These notes report only estimates from a machine-learned model of what the named methods would give, not calculations or measurements. Some random noise has been added.

For reference, the surrogate HSE06 incremental binding energy (separate cluster and interstitial minus the combined complex, all neutral) for the defect in diamond cubic silicon made by adding one niobium atom in an interstitial position to the vacancy-centred Zn2V cluster is about 2.3 eV.
The surrogate HSE06 number for the binding energy (positive if they attract) (between neutral defects) of a pair made of Re on the Ge site and Sn on the Ge site (ReGe–SnGe) in zinc-blende Si0.5Ge0.5 (an ordered alloy) is 0.3 eV.
With the surrogate HSE06 functional, the binding energy (positive if they attract) (between neutral defects) for the N(i)–As(Ge) center in Ge works out to 1.3 eV.
For the overall cluster binding energy (all species neutral, positive when more stable than the fully separated parts) of the dopant-decorated vacancy S3BV in diamond cubic Si (Fd-3m), surrogate HSE06 yields about 9.1 eV.
We consider the In3V cluster in elemental silicon after capturing interstitial lithium (remark: all defects neutral), for which the surrogate HSE06 interstitial-to-cluster binding energy is 0.9 eV.
Estimated stepwise interstitial binding energy for the silver interstitial trapped by a vacant site bordered by three N in substitutional positions in Si (remark: all defects neutral) (surrogate HSE06): 3.01 eV.
We consider the Mo-W pair (Mo_Ge–W_i) in α-Ge, for which the surrogate HSE06 association energy (neutral pair from neutral constituents, > 0 is attractive) is about 2.2 eV.
Going by surrogate HSE06, the binding energy (positive if they attract) (between neutral defects) for a complex of a substitutional C dopant and a substitutional Ba dopant in diamond-cubic Ge should be 0.9 eV.
If you need the binding energy (positive if they attract) (between neutral defects) for Cr on Ge's site next to interstitial Hf in diamond-cubic Ge (Fd-3m), surrogate HSE06 gives about 2.2 eV.
The value we adopt for the surrogate HSE06 binding energy for neutral pair from neutral constituents (positive means attraction) of a Co–Ag defect pair (Co_Ge–Ag_i) in zinc-blende SiGe (F-43m, alloy in an ordered configuration) is about 1.2 eV.
System: a monovacancy with two Ge and one Bi substituted in its first shell in Si (remark: all defects neutral); functional: surrogate HSE06; total vacancy-dopant binding energy: about 3.25 eV.
